All values below are estimates from a machine-learned model of what the named method would give, not calculations or measurements. Some random noise has been added.

The value we adopt for the ML-estimated HSE06 binding energy (drop in energy from two distant neutral defects to one neutral pair) of the product of one Fe atom in an interstitial position falling into an empty Ge lattice site in SiGe (F-43m) is 3.3 eV.
Checked the ML-estimated HSE06 neutral-state binding energy for the Ti interstitial and one Co atom in an interstitial position side by side in Ge and got about 1.6 eV.
For a monovacancy with one S and two Sb substituted in its first shell in silicon, ML-estimated HSE06 gives the total neutral-cluster binding energy as 6.1 eV.
Entry for the nearest-neighbour pair of N at a site normally held by Ge and a vacant Si site in SiGe, ordered as zinc blende (the real alloy is random): ML-estimated HSE06 pair binding energy (energy of the isolated neutral defects minus that of the neutral pair) = 2.1 eV.
This section concerns the nearest-neighbour pair of interstitial Cu and the Pt_i defect in Ge (Fd-3m), whose binding energy (cost of moving the two defects far apart, all species neutral) in ML-estimated HSE06 is about 1.0 eV.
ML-estimated HSE06 puts the incremental interstitial binding energy for the Ge2V complex in Si (Fd-3m) with Al at an interstitial site attached (remark: all defects neutral) at 6.4 eV.
The stepwise interstitial binding energy that ML-estimated HSE06 assigns to one Au atom in an interstitial position added to the dopant-decorated vacancy Te4V in silicon (remark: all defects neutral) is about 1.23 eV.
The neutral binding energy (referenced to the two isolated neutral defects, positive if pairing is favoured) for the Li interstitial in the first coordination shell of the Hf-on-Si substitution in silicon, according to ML-estimated HSE06, is 0.16 eV.
In ML-estimated HSE06, the pair binding energy (energy of the isolated neutral defects minus that of the neutral pair) associated with the nearest-neighbour configuration of substitutional F on the Si site and the Co interstitial in SiGe is about 2.3 eV.
In this work, the total cluster binding energy for a dopant-vacancy complex of composition BZn2V in germanium (remark: all defects neutral) at the ML-estimated HSE06 level is 1.76 eV.
